These calculated values have been blurred a little, so none is exact

compound	symmetry	case	functional	remark	result
SiO2	-	C on interstitial sites carrying total charge 0, α-quartz	approximate r2SCAN	The r2SCAN search in 72 sites also met a path whose top is at only about 2.5 eV; The lowest form's or the saddle's largest moves, in the smaller cell and then in HSE06, add up to over 0.8 Å, so HSE06's value is less sure	long-range migration barrier (in all three dimensions) 3.7 eV
Y2O3	Ia-3	Mg migration by the interstitial mechanism, bixbyite, charge +2	approximate HSE06	-	activation energy for migration (in all three dimensions) 1.18 eV
bulk 2H-WSe2	-	interstitial O atom carrying total charge 0	approximate HSE06	-	diffusion barrier (within the (0 0 1) plane) 1.4 eV
La2O3	P-3m1	0 state of Pd(i), hexagonal	approximate r2SCAN	-	energy barrier for diffusion (excluding formation) (within the (0 0 1) plane) 0.07 eV
ZrO2	P21/c	Sn(Zr) diffusing via V(Zr) in charge state -4, monoclinic	approximate r2SCAN	-	long-range migration barrier (along [0 0 1]) 2.49 eV
SiC	P63mc	interstitial Zn atoms [+2], 4H	approximate r2SCAN	-	hopping barrier for long-range diffusion (within the (0 0 1) plane) 1.38 eV
ZrSiO4	I41/amd	vacancy-mediated chlorine diffusion, zircon-type, on O's site, paired with a vacancy of O, charge +1	approximate HSE06	At the highest saddle the closed shell isn't the lowest electronic state	migration energy (in all three dimensions) 4.31 eV
In2O3	-	Ta(i) in charge state +5, bixbyite	approximate r2SCAN	In r2SCAN a form with the displaced host atom further from the guest, or the host further rearranged, lies up to 1.2 eV below the lowest compact form	migration barrier (in all three dimensions) 1.73 eV